# Output of a DFT surrogate

[ML-r2SCAN+rVV10, quasi-harmonic to first order] As7Lu3Si2Zn2 [C2/c]: mean linear thermal expansion at 300 K by r2SCAN = 9.5 10⁻⁶/K
[ML-r2SCAN, quasi-harmonic to first order] AuBi4CoMn3Rh [P63/mmc]: mean linear thermal expansion at 300 K by r2SCAN = 15.0 10⁻⁶/K
[ML-r2SCAN, quasi-harmonic to first order] CuAsTeSe [P-1]: mean linear thermal expansion at 300 K by r2SCAN = 15.0 10⁻⁶/K
[ML-r2SCAN, quasi-harmonic to first order] AsCaNb2O6 [Pnma]: mean linear thermal expansion at 300 K by r2SCAN = 7.5 10⁻⁶/K